Machine-learning estimates, not calculations

We ran surrogate HSE06 on In in place of one Hf atom next to an extra, interstitial Fe atom in polar orthorhombic HfO2 and found that its binding energy (positive if they attract) (In_Hf(-1) + Fe_i(+1) → In_Hf–Fe_i(0)) is 0.4 eV.
When the Cr_i-O_i pair in alpha-Al2O3 in R-3c is calculated with ML-predicted HSE06, the binding energy of the neutral pair is 3.17 eV.
We ran ML-predicted HSE06 on a nearest-neighbor pair of Mg substituting for Si and a B atom occupying a C site in 4H-SiC and found that its binding energy for B_C(-1) + Mg_Si(-1) → B_C–Mg_Si(-2) is 0.07 eV.
When the nearest-neighbour configuration of an interstitial Ni atom and Re on the B sublattice in h-BN in P63/mmc is calculated with ML-HSE06, the neutral-state association energy is 2.04 eV.
We ran estimated HSE06 on zinc at a substitutional site paired with vanadium at an interstitial site in alpha-germanium and found that its binding energy (positive if they attract) (Fermi level at the conduction band's bottom) is 0.85 eV.
When a complex of substitutional hafnium on the silicon sublattice and scandium at a silicon site in silicon is calculated with estimated HSE06, the defect-pair binding energy for Hf_Si(0) + Sc_Si(-1) → Hf_Si–Sc_Si(-1) is 0.12 eV.
We ran surrogate HSE06 on the B_Si-Be_Si pair in β-Si3N4 and found that its binding energy associated with B_Si(-1) + Be_Si(-2) → B_Si–Be_Si(-3) is -1.24 eV.
When B occupying one Zr site and the Al-on-Zr substitution on neighbouring sites in monoclinic ZrO2 in P21/c is calculated with ML-HSE06, the binding energy (positive if they attract) (between neutral defects) is 1.39 eV.
When a nearest-neighbor pair of Cl substituting for N and Be at a Ga site in wurtzite GaN in P63mc is calculated with ML-predicted HSE06, the binding energy (attraction positive) for Be_Ga(-1) + Cl_N(+2) → Be_Ga–Cl_N(+1) is 1.99 eV.